Learned estimates of DFT results

With ML-HSE06, we obtain for a Te interstitial in chalcopyrite silver indium telluride (remark: further charges may be stable) a (0/+1) CTL above the VBM of 0.17 eV.
With ML-HSE06, we obtain for a B atom occupying a Ge lattice site in tetragonal In2GeSe (#122) (remark: further charges may be stable) an acceptor ionization energy (-1/0) of 0.04 eV.
Calculations on rhombohedral Ir3RhRb4S8 (#166) with ML-r2SCAN yield an E_f of -0.85 eV per atom.
Calculations on Cs2HfCl4F2 (C2/m) with ML-r²SCAN+rVV10 yield an effective mass of holes of 2.52 m0.
With ML-r²SCAN+rVV10 with HSE06 band edges, we obtain for a MgAl2O4 (100) (Fd-3m)/BaTiO3 (010) (Amm2) heterostructure, fit 3 an Ev(MgAl2O4) - Ev(BaTiO3) of -0.78 eV.
With an ML model of the study of adsorption in HSE06+D4 (starting from r²SCAN's structures), we obtain for the (10-1) surface of monoclinic europium orthoborate (#15) a HSE06-D4 adsorption energy of CO of -0.51 eV.
Calculations on glassy La2O3-Al2O3-SiO2 (molar ratio 65.4:26.9:7.7) with an ML model of a learned potential yield a ρ_mass of 5.30 g/cm^3.
With ML-r²SCAN with HSE06 band edges, we obtain for a F atom occupying a Se lattice site in tetragonal copper magnesium tin selenide (#82) (at the allowed chemical potentials that minimize its formation energy) (remark: further charges may be stable) a defect formation energy with EF halfway between the VBM and CBM of 1.78 eV.
With ML-DD-RSH-CAM, we obtain for Ti on Ta's site in Sr4Ta2O9 (P21/c) (remark: further charges may be stable) an acceptor ionization energy (-1/0) of 2.30 eV.
Calculations on the (0001) surface of hexagonal VTi3S4 (#187) with ML-r²SCAN+rVV10 yield a specific surface energy of 1.77 J/m^2.
With ML-PBEsol+SOC, we obtain for tetragonal Rh2LaGeSi (#107) a ρ(300 K) of 21.2 μΩ·cm.
With ML-r²SCAN and r²SCAN+rVV10, we obtain for tetragonal In2SiSe (#122) a static dielectric constant of 15.1.
With ML-HSE06+SOC, we obtain for the junction between ZnCdSe (Zn content 31.25%) and In0.5Ga0.5As0.8125P0.1875, coherently strained to (001)-oriented InP (remark: this method failed a lab check) an Ec(In0.5Ga0.5As0.8125P0.1875) - Ec(Zn0.3125Cd0.6875Se) of -0.03 eV.
With ML-r2SCAN, we obtain for NaTmF4 (P3) an effective mass of holes of 10.9 m0.
Calculations on the (010) surface of orthorhombic MoBa2O5 (#62) (from the bulk band edges) with ML-r2SCAN yield an IP of 4.33 eV.
With ML-r2SCAN, we obtain for monoclinic Sn5Pd2Mg5 (#12) a bare plasma frequency ωpl of 5.21 eV.